In place of calculations or measurements, all entries below give a machine-learned model's estimate of what the named method would yield. Some random noise has been added.

Method: ML-HSE06; property: binding energy Eb for neutral pair from neutral constituents (positive = bound); structure: a Mg substitutional on Si paired with a C substitutional on Ge (MgSi–CGe) in zinc blende SiGe (compositionally ordered alloy); value: 1.4 eV.
With the ML-HSE06 functional, the binding energy of the complex (positive means attraction) for neutral pair from neutral constituents for the Sr_Ge–W_i center in zinc-blende SiGe (long-range-ordered alloy) works out to about 2.33 eV.
Result for interstitial Mn next to interstitial Ti in diamond cubic Si (Fd-3m), ML-HSE06 level, pairing energy for neutral defects (positive = bound): 1.48 eV.
For the binding energy (positive if they attract) (between neutral defects) of B on Si's site next to C on Ge's site in zinc-blende SiGe (F-43m, an ordered alloy), ML-HSE06 yields about -0.95 eV.
ML-HSE06 puts the incremental interstitial binding energy for interstitial Au trapped by the vacancy-centred In2V cluster in Si (remark: all defects neutral) at 3.9 eV.
For Ta on Ge's site next to interstitial Hf in diamond-cubic Ge (Fd-3m), the Eb (energy released on pairing) for neutral defects at the ML-HSE06 level of theory is 1.67 eV.
The value we adopt for the ML-HSE06 pairing energy for neutral defects (positive means attraction) of the lithium–chlorine complex (Li_i–Cl_i) in germanium (Ge) is 0.2 eV.
ML-HSE06 | a complex of one vacancy and two Bi and one S on adjoining lattice sites in diamond cubic Si (Fd-3m) (remark: all defects neutral) | overall binding energy | about 6.6 eV
At the ML-HSE06 level, the pair binding energy (energy cost of separating the pair) for neutral pair from neutral constituents for In on Si's site next to interstitial H in zinc-blende SiGe (F-43m, an ordered alloy) is about 1.46 eV.
As for Mn on Ge's site next to Zn on Si's site in zinc-blende SiGe (F-43m, an ordered alloy), the binding energy (positive if they attract) (between neutral defects) with ML-HSE06 comes out at 0.3 eV.
ML-HSE06 pair binding energy (energy cost of separating the pair) for neutral pair from neutral constituents for a Sb–Ru defect pair (Sb_Ge–Ru_i) in zinc-blende SiGe (F-43m, chemically ordered alloy): 0.38 eV.
The table lists the ML-HSE06 neutral-interstitial binding energy for the B3V complex in elemental silicon-I with a single Nb interstitial attached as 4.4 eV.
We consider Fe on Si's site next to interstitial B in zinc-blende SiGe (F-43m, an ordered alloy), for which the ML-HSE06 E_b for neutral pair from neutral constituents (energy cost of separating the pair) is 3.7 eV.
For the complex formed by Fe on the Si site and Na on the Si site in zinc-blende Si0.5Ge0.5 (F-43m, cubic, ordered alloy), the Eb (neutral pair from neutral constituents, positive means attraction) at the ML-HSE06 level of theory is about 1.0 eV.
With exchange and correlation described by ML-HSE06, the pairing energy (> 0 is attractive) for neutral defects for the (C$_{\mathrm{Si}}$–S$_{\mathrm{Si}}$) defect complex in Si (silicon) is 1.20 eV.
When La_Si-N_i in zinc-blende SiGe (alloy with ordered site occupancy) is treated with ML-HSE06, the E_bind (energy released on pairing) for neutral defects is 1.81 eV.
